Estimated by a model fitted to DFT

{"compound": "YGa2(11-20) on a Nb2Se3(10-1) substrate", "method": "ML-predicted r²SCAN+rVV10", "W_sep [J m⁻²]": 0.85}
{"compound": "MgAg(100) on a tetragonal GeO2(100) substrate", "method": "ML-predicted r²SCAN+rVV10", "remark": "this method failed a lab check: work of separation", "W_sep [J m⁻²]": 2.12}
{"compound": "VB(010) on a LaZn5(11-21) substrate", "method": "ML-predicted r²SCAN+rVV10", "W_sep [J m⁻²]": 3.48}
{"compound": "Ta5Si3(101) on a Ge2ON2(100) substrate", "method": "ML-predicted r²SCAN+rVV10", "remark": "this method failed a lab check: work of separation", "W_sep [J m⁻²]": 3.59}
{"compound": "CoGa(110) on a Ru(0001) substrate", "method": "ML-predicted r²SCAN+rVV10", "W_sep [J m⁻²]": 4.56}
{"compound": "HgIn(01-12) on an AlN(11-20) substrate", "method": "ML-predicted r²SCAN+rVV10", "remark": "this method failed a lab check: work of separation", "W_sep [J m⁻²]": 0.94}
{"compound": "CaIn2P2(10-10) on a RbTbS2(10-14) substrate", "method": "ML-predicted r²SCAN+rVV10", "W_sep [J m⁻²]": 0.63}
{"compound": "Fd-3m LuRh2(100) on P2/c YTaO4(001)", "method": "ML-predicted r²SCAN+rVV10", "remark": "this method failed a lab check: work of separation", "W_sep [J m⁻²]": 1.93}
{"compound": "Y2C(10-14) on a Ba2ZnSb2(010) substrate", "method": "ML-predicted r²SCAN+rVV10", "remark": "this method failed a lab check: work of separation", "W_sep [J m⁻²]": 0.93}
{"compound": "hexagonal Co(0001) on a Nb21S8(110) substrate", "method": "ML-predicted r²SCAN+rVV10", "W_sep [J m⁻²]": 3.98}
{"compound": "ZrCl2(0001) on a cubic CdS(110) substrate", "method": "ML-predicted r²SCAN+rVV10", "W_sep [J m⁻²]": 0.25}
{"compound": "NiSb(0001) on a NbP(101) substrate", "method": "ML-predicted r²SCAN+rVV10", "W_sep [J m⁻²]": 3.31}
{"compound": "Pd2Si(11-21) on an YPt2(111) substrate", "method": "ML-predicted r²SCAN+rVV10", "W_sep [J m⁻²]": 3.25}
{"compound": "Ta2C(0001) on a GaAs(111)B substrate", "method": "ML-predicted r²SCAN+rVV10", "remark": "this method failed a lab check: work of separation", "W_sep [J m⁻²]": 3.35}
{"compound": "Cu3Al(100) on a SrAgP(0001) substrate", "method": "ML-predicted r²SCAN+rVV10", "remark": "this method failed a lab check: work of separation", "W_sep [J m⁻²]": 1.58}
{"compound": "ZrSe2(0001) on a Ba5Ta4O15(0001) substrate", "method": "ML-predicted r²SCAN+rVV10", "W_sep [J m⁻²]": 0.36}